Output of a DFT surrogate for known or invented materials (not simulated directly)

| crystal | symmetry | case | theory | remark | result |
|---|---|---|---|---|---|
| ML bismuth telluride on a lead(110) electrode | - | - | ML-r²SCAN+rVV10 with HSE06 band edges | this method failed a lab check | n-type Schottky barrier height -0.77 eV |
| CoPd7Pt4 | P-3m1, No. 164 | - | ML-HSE06 | - | predicted electronic band gap 0.00 eV |
| hafnium(0001)–Si-terminated pentamolybdenum trisilicide (110) interface | - | - | ML-r²SCAN+rVV10 | this method failed a lab check | ideal work of separation (W_sep) 4.09 J/m² |
| Ga3Si2Sn4W | Imm2, No. 44 | - | ML-PBEsol + SOC | - | room-temperature resistivity 46.1 μΩ cm |
| ScSe on 6H-SiC(0001) | - | - | ML-r²SCAN with HSE06 band edges | this method failed a lab check | n-type Schottky barrier height 1.06 eV |
| SrCaAgAs3 | Fmmm, No. 69 | - | ML-r²SCAN | - | elastic shear modulus 23.9 GPa |
| Hf2Pd3P3 | Pnma | - | ML-r²SCAN | - | predicted electronic band gap 0.00 eV |
| rhenium/silicon(110) Schottky junction | - | - | ML-r²SCAN | - | interface energy 0.93 J/m² |
| a-BaTeSe (atomic ratio Ba:Te:Se = 11:37:52) | - | - | ML-r²SCAN+rVV10 | a learned potential made the glass | ρ 5.16 g/cm³ |
| Ni2SbNa2 | P63/mmc, No. 194 | pair of Sb_Na and Na_Sb antisite defects, charge: 0 | ML-r²SCAN+rVV10 | - | site-exchange energy for two neighboring atoms 2.11 eV |
| Ru(0001) on LiNbO3(11−20) (lithium niobate structure) | - | - | ML-r²SCAN+rVV10 | this method failed a lab check | ideal work of separation (W_sep) 1.63 J/m² |
| Tl2Ni(CN)4 | P21/c, No. 14 | - | ML-HSE06 | - | predicted electronic band gap 3.69 eV |